Estimates only: a machine-learned model predicted what each named method would give, and no value below is a calculation or measurement. Some random noise has been added.

The predicted pair binding energy for the first-neighbour pair formed by one Si atom in place of a host O atom and one Sc atom in an interstitial position in quartz-type GeO2 (remark: all defects neutral), using ML-HSE06, is about 2.4 eV.
The entry for an extra Cu atom between lattice sites immediately neighbouring Ti at a site normally held by Si in 3C-SiC records the ML-HSE06 binding energy (cost of moving the two defects far apart, all species neutral) as about 0.6 eV.
At the ML-HSE06 level, the binding energy (drop in energy from two distant neutral defects to one neutral pair) for the product of one H atom in an interstitial position falling into a single S vacancy in WS2 (P63/mmc) is about 2.3 eV.
We report the ML-HSE06 binding energy (energy released when two neutral defects form a neutral pair) for Cl on the O sublattice immediately neighbouring substitutional Sb on the O site in bixbyite Y2O3 as 2.6 eV.
In ML-HSE06, the neutral-pair binding energy (positive when the pair is more stable than its separate neutral parts) associated with Hf occupying one In site next to one Cu atom in an interstitial position in In2O3 (Ia-3) is 0.13 eV.
With ML-HSE06, the pairing energy (isolated neutral defects minus neutral pair, positive if bound) for one Ca atom in place of a host Sc atom and an extra Mn atom between lattice sites side by side in Sc2O3 is 4.7 eV.
ML-HSE06 pair binding strength (energy by which the neutral pair lies below its separate neutral constituents) for substitutional Si on the O site and the Cl_i defect in adjacent positions in the ZrO2 (P21/c) lattice: about 3.02 eV.
The defect-pair binding energy (all species neutral, positive for attraction) that ML-HSE06 assigns to In on the Si sublattice next to N at an interstitial site in HfSiO4 (I41/amd) is 1.72 eV.
